Neural-network predictions for possibly hypothetical materials (not first-principles results)

ML-r2SCAN+rVV10 run on melt-quenched amorphous Si-Ti-Ge-O (cation ratio Si:Ti:Ge = 78:11:11) (remark: a learned potential made the glass) finished: Young's modulus = 61 GPa
an ML model of the study of adsorption in HSE06 (starting from r2SCAN's structures) run on Hf2Ni2Sn3 in Cmcm, (010) surface plane finished: energy of hydrogen adsorption with the Heyd–Scuseria–Ernzerhof (HSE06) functional = -0.22 eV
ML-RPBE run on Mg4Pd5Sb4 in R3m, (0001) surface plane finished: RPBE ΔE_ads(*H) = -0.01 eV
ML-r2SCAN meta-GGA run on cadmium metatantalate in C2/c finished: direction-averaged phonon thermal conductivity of the isotopically pure crystal at room temperature from the Boltzmann transport equation with r2SCAN = 4.4 W m⁻¹ K⁻¹